Surrogate-model predictions

C2/m Hf2Te(001) on Fm-3m Cu(100)
functional: surrogate r2SCAN+rVV10
work of interfacial separation: 1.85 J m⁻²

P-6m2 LiPd(10-10) on I-42d ZnGeAs2(101)
functional: surrogate r2SCAN+rVV10
remark: this method failed a lab check: work of separation
work of interfacial separation: 1.76 J m⁻²

CuSe2(001) [Pnnm] with a TiC(100) [Fm-3m] overlayer
functional: surrogate r2SCAN+rVV10
work of interfacial separation: 1.1 J m⁻²

GaN(11-20) [P63mc] with a CsAgO(110) [I4/m] overlayer
functional: surrogate r2SCAN+rVV10
work of interfacial separation: 0.55 J m⁻²

ScAl3C3(0001) [P63/mmc] with a HfSiO4(100) [I41/amd] overlayer
functional: surrogate r2SCAN+rVV10
work of interfacial separation: 1.79 J m⁻²

Cmcm VB(010) on I41/amd ZrSiO4(110)
functional: surrogate r2SCAN+rVV10
remark: this method failed a lab check: work of separation
work of interfacial separation: 1.97 J m⁻²

Fm-3m LaTe(100) on Cmcm Pd3S(111)
functional: surrogate r2SCAN+rVV10
work of interfacial separation: 2.37 J m⁻²

Cu(111) on ScPO4(100) (zircon structure)
functional: surrogate r2SCAN+rVV10
remark: this method failed a lab check: a work of adhesion's change between two substrates
work of separation (WoS): 0.66 J m⁻²

Mg2Si(110) [Fm-3m] with a RuAl2(111) [Fddd] overlayer
functional: surrogate r2SCAN+rVV10
work of interfacial separation: 1.83 J m⁻²

film of Na(110) on TaN-terminated Ta2N(10−11)
functional: surrogate r2SCAN+rVV10
remark: this method has passed no lab check, and failed one on pairs that react
work of separation (WoS): 1.17 J m⁻²

MgMoN2(0001) [P63/mmc] with a NbN(10-11) [P-6m2] overlayer
functional: surrogate r2SCAN+rVV10
remark: this method failed a lab check: work of separation
work of interfacial separation: 1.64 J m⁻²

PtCoO2(0001) [R-3m] with a PrCd(100) [Pm-3m] overlayer
functional: surrogate r2SCAN+rVV10
work of interfacial separation: 5.23 J m⁻²

Au(111) [Fm-3m] with a Pd(100) [Fm-3m] overlayer
functional: surrogate r2SCAN+rVV10
work of interfacial separation: 2.95 J m⁻²

LuMg(100) [Pm-3m] with a TiO(001) [C2/m] overlayer
functional: surrogate r2SCAN+rVV10
work of interfacial separation: 2.86 J m⁻²

Ti2C(100) [Fd-3m] with a DyH2(111) [Fm-3m] overlayer
functional: surrogate r2SCAN+rVV10
work of interfacial separation: 2.11 J m⁻²

Au(110) [Fm-3m] with an IrGe(101) [Pnma] overlayer
functional: surrogate r2SCAN+rVV10
work of interfacial separation: 2.4 J m⁻²